Approximate values: calculated results with some random noise added.

The approximate r2SCAN+rVV10 prediction for the work of separation of C2/m Ni3Sn4(100) on Fm-3m LaMg3(100) is about 2.9 J m-2.
Here the upper-bound migration barrier for 3D percolation for iron hopping between interstitial positions in α-quartz GeO2 (+2 charge state, unpaired electrons: 4) is given by approximate r²SCAN as about 1.6 eV.
Evaluating the E_m (3D) for nitrogen hopping between interstitial positions in rhombohedral LaAlO3 (-1 charge state) with approximate r²SCAN gives about 1.17 eV.
In approximate r2SCAN+rVV10 with HSE06 band edges, the electron barrier height associated with the cubic Ir(110)/monoclinic Sc2Si2O7(110) interface (remark: this method failed a lab check: a barrier's change between two metals on one substrate) is about 2.2 eV.
Our approximate r2SCAN (VASP, relaxed) estimate of the change in n-type Schottky barrier height for silicon contacted by amorphous Ni0.50Si0.50 (sample 3) with Sb in place of Si at site 1 of plane 1 (4 neighboring Si atoms) is -0.31 eV.
For the change in n-type Schottky barrier height for silicon contacted by amorphous Ti0.33Si0.67 (sample 3) with In in place of Si at site 4 of plane 2 (4 neighboring Si atoms), the approximate r2SCAN (VASP, relaxed, force limit: 0.01, spin orbit: False) value is 0.32 eV.
For Pd in the Mo matrix (T = 900 K), we find the approximate r²SCAN segregation free energy at grain boundaries (ΔF_seg) to be -1.1 eV.
The approximate HSE number for the E_m (3D) of bromine hopping between interstitial positions in garnet Y3Al5O12 (+1 charge state) is about 0.5 eV.
With the approximate HSE functional, the complex binding energy (energy released on pairing) for neutral pair from neutral constituents for B on Ge's site next to interstitial O in diamond-cubic Ge (Fd-3m) works out to 1.09 eV.
Approximate r²SCAN predicts the vacancy formation energy (E_vf) for diffusion of silver-site palladium via silver vacancies in fcc Ag to be 0.7 eV.
Based on approximate r2SCAN (Ansatz, on a learned potential's structure, mesh ang: 32), the segregation energy normalized by the number of defects for Rh Σ11(332) GB + C_i (site 1, 2× supercell) is estimated at about -0.8 eV.
The approximate HSE number for the (+/0) CTL below the CBM of the oxygen–silicon complex (O(i)–Si(Zr)) in m-ZrO2 is about 4.26 eV.
For S migration by the vacancy mechanism in AlAs (F-43m, zinc-blende, on As's site, paired with a vacancy of As, charge -2), approximate r²SCAN gives the highest saddle-point energy for solute jumps as about 2.5 eV.
Q: What is the approximate HSE (0/-) CTL below the CBM for the vacancy–magnesium complex (Vac(N)–Mg(Al)) in wurtzite AlN (P63mc)? A: about 1.15 eV.
Modelling monolayer TiS3 on 1T-TaS2 with approximate r2SCAN+rVV10, one finds that the ideal work of separation (unrelaxed) is about 0.1 J m-2.
The approximate r²SCAN functional places the highest saddle-point energy for solute jumps for diffusion of gallium-site titanium via gallium vacancies in β-Ga2O3 (-2 charge state) at about 2.48 eV.
The approximate r2SCAN+rVV10 with HSE06 band edges prediction for the conduction band offset (CdI2 relative to PbI2) of 1L-CdI2/1L-PbI2 is about 0.80 eV.
